Neural-network predictions (not simulated directly).

We ran ML-r2SCAN meta-GGA on amorphous Al45La41Hf14 oxide (remark: a learned potential made the glass) and found that its static dielectric constant is 17. When amorphous 52.9SiO2–25.7P2O5–16.9B2O3–4.4Al2O3 (mol%) is calculated with ML-r2SCAN meta-GGA (remark: a learned potential made the glass), the static dielectric constant is 4.1.